Throughout this document, values are a machine-learned model's estimates of what the named functional would produce, not calculations or measurements. Some random noise has been added.

Evaluating the binding energy of the added interstitial for Pd at an interstitial site trapped by a vacancy with one Sn on neighbouring lattice sites in diamond-cubic Ge (remark: all defects neutral) with ML-HSE06 hybrid DFT gives about 2.46 eV.
The ML-HSE06 hybrid DFT functional places the binding energy of the complex (isolated defects minus complex) for neutral pair from neutral constituents for Cu on Ge's site next to F on Si's site in zinc-blende SiGe (F-43m, an ordered alloy) at about 1.70 eV.
Note on the Ga_{Si}-F_{Ge} associate in zinc-blende Si0.5Ge0.5 (F-43m, #216, long-range-ordered alloy): binding energy (positive if they attract) (between neutral defects) with ML-HSE06 hybrid DFT is 1.61 eV.
ML-HSE06 hybrid DFT association energy (neutral defects, positive = bound) for a Mn_{Si}-Scᵢ pair in Si (silicon): 2.12 eV.
Using ML-HSE06 hybrid DFT, we find that the binding energy (positive if they attract) (between neutral defects) for a zinc interstitial adjacent to yttrium on a lattice site in germanium (Ge) is 3.0 eV.
Entry for a pair made of Cu on the Si site and vanadium on the Si site in zinc-blende Si$_{0.5}$Ge$_{0.5}$ (long-range-ordered alloy): ML-HSE06 hybrid DFT association energy (energy released on pairing) for neutral defects = 1.3 eV.
For a system consisting of an interstitial Cu atom added to the Mg3V complex in Ge, the ML-HSE06 hybrid DFT interstitial detachment energy (cost of moving the added interstitial far from the cluster, all species neutral) is 2.2 eV.
If ML-HSE06 hybrid DFT is used for vanadium at an interstitial site added to a vacancy whose nearest neighbours include one N in silicon, the resulting trapping energy (energy released when the neutral cluster binds one more neutral interstitial) is about 3.5 eV.
The binding energy of the added interstitial for Ge containing an extra N atom between lattice sites attached to a vacant site bordered by three Sb in substitutional positions (remark: all defects neutral), according to ML-HSE06 hybrid DFT, is 1.5 eV.
Result for the Hf–Cu complex (Hf_{i}–Cu_{i}) in diamond cubic Si, ML-HSE06 hybrid DFT level, binding energy E_b (neutral pair from neutral constituents, positive means attraction): 1.1 eV.
For Mn on Si's site next to interstitial Al in zinc-blende SiGe (F-43m, an ordered alloy), the E$_{b}$ (neutral pair from neutral constituents, isolated defects minus complex) expected from ML-HSE06 hybrid DFT is 2.4 eV.
The entry for a C–Cu defect pair (C_Si–Cu_Ge) in zinc blende Si0.5Ge0.5 (F-43m, long-range-ordered alloy) records the ML-HSE06 hybrid DFT pairing energy (positive if bound) for neutral pair from neutral constituents as 0.3 eV.
What does ML-HSE06 hybrid DFT give for the association energy (neutral pair from neutral constituents, energy released on pairing) of a Li interstitial adjacent to Co at a substitutional site in elemental silicon? about 1.5 eV.
